Estimates from a network trained on simulations for known or invented materials:

Task: estimate the ML-r2SCAN with HSE06 band edges result for the point defect Li_Cd in ordered Zn0.5Cd0.5O in #166 (remark: further charges may be stable).
Answer: transition level above valence band (0/-1) 0.19 eV

Q: What does ML-DD-RSH-CAM give for Ni on Bi's site in BiI3 in R-3 (remark: further charges may be stable)?
A: The transition level above valence band (0/-1) is 0.42 eV.